Learned estimates of DFT results for materials that may not exist (not first-principles results)

When RbTmS$_{2}$(10$\bar{1}$1) grown on CuRhO$_{2}$(10$\bar{1}$4), coincidence cell 2 is calculated with ML-r²SCAN+rVV10 (remark: this method failed a lab check), the work of separation is 1.1 J/m². We ran ML-r²SCAN+rVV10 on Au(111) grown on GaSb(110) (remark: this method failed a lab check) and found that its work of separation is 1.3 J/m². We ran ML-r²SCAN+rVV10 on BeSe(110) grown on K(110) (remark: this method failed a lab check) and found that its work of separation is 0.5 J/m². When P-4m2 AlInAs2(100) [zincblende (110)] on Fm-3m Ni(100) is calculated with ML-r²SCAN+rVV10 (remark: this method failed a lab check), the work of separation is 2.9 J/m².